Estimates, from a fitted model

# ML-estimated fundamental band gap [eV]; ML-estimated point of fusion [kelvins]; ML-estimated atomic volume Ω [Å³/atom]; ML-estimated bulk modulus B [GPa]; ML-estimated Debye temperature Θ_D [K]
NOV, 1.30 1419 11.26 120 542
CsHO7W2, 3.61 995 14.83 44 252
Rb0.3Cs0.7VO3, 2.92 917 18.85 27 235
Ca2OTe, 3.45 1914 22.7 58 265
Gd(GaS2)3, 2.80 1354 21.5 56 285
Y0.98Gd0.02SbPt, 0.20 1963 23.2 120 280
Al0.82Sn0.2In1.96Ga1.02P4, 2.03 1326 23.0 75 357
I4_1/amd O3V4, 0.11 2219 10.09 200 554
O8P2Pd3, 2.44 1116 13.41 42 295
CeEu2IO4, 2.30 2078 18.53 76 263
La3WCl0.6F2.4O6, 3.85 1793 14.49 110 339
CdTe9, 0.61 677 33.0 26 149
Ce2Fe6N10Sr5, 0.73 1681 15.25 100 382
CaO11PTaTb6, 2.84 2304 14.61 140 398
Ge2Ru, 0.36 1514 15.29 170 444
CdAl2S3.29O0.71, 3.77 1487 21.0 51 321
CsPbBr0.68Cl2.32, 2.80 799 35.5 19 141
BiErMo2O9, 2.83 1348 14.33 79 311
AsCdRb, 0.42 1098 30.0 29 192
P2O4.95Te0.05, 6.72 807 12.92 38 431
Al0.9Cu1.6Se1.4, 2.13 1216 18.57 65 253
Pnma CeSmS3, 1.28 1949 23.5 80 286
Ga1.8Cu0.2S2.65, 2.56 1350 21.0 52 305
Na2ZnSe1.9S0.1, 2.89 1156 23.9 31 236